Estimates for ideal, clean interfaces

Crystal & Theory & Remark & Ideal work of separation (W_sep) [J/m²] \\
\hline
D88 pentatitanium trisilicide (101̄0)/cubic scandium arsenide (100) junction & surrogate r²SCAN+rVV10 & - & 2.55 \\
Mn5Si3-type Y₅Si₃(101̄0)/hexagonal iron monostannide (202̄1) junction & surrogate r²SCAN+rVV10 & - & 2.54 \\
tetragonal yttrium phosphate (110)/rhombohedral ferric oxide (0001) junction & surrogate r²SCAN+rVV10 & - & 0.77 \\
Cmcm TiSi2(021) on P63/mmc Sm(0001) & surrogate r²SCAN+rVV10 & - & 2.93 \\
P-4m2 InGaSb2(100) [zincblende (110)] on P21/c Ba2TiO4(10-1) & surrogate r²SCAN+rVV10 & - & 0.87 \\
orthorhombic palladium disulfide (001)/tetragonal tin monoxide (001) junction & surrogate r²SCAN+rVV10 & - & 0.41 \\
Pm-3m YAg(110) on P42/nmc HfO2(101) & surrogate r²SCAN+rVV10 & this method failed a lab check: work of separation & 1.56 \\
hexagonal zinc(0001)/cubic yttrium dihydride (110) junction & surrogate r²SCAN+rVV10 & - & 1.54 \\
NaTl-type LiGa(100)/L10 platinum manganese (001) junction & surrogate r²SCAN+rVV10 & - & 2.85 \\
C15 PrMg₂(111)/cubic titanium nitride (100) junction & surrogate r²SCAN+rVV10 & - & 1.67 \\
hexagonal gallium nitride (101̄0)/tetragonal germanium dioxide (101) junction & surrogate r²SCAN+rVV10 & - & 1 \\
rhombohedral trinickel diselenide (011̄2)/orthorhombic strontium zirconate (001) junction & surrogate r²SCAN+rVV10 & this method failed a lab check: work of separation & 0.91 \\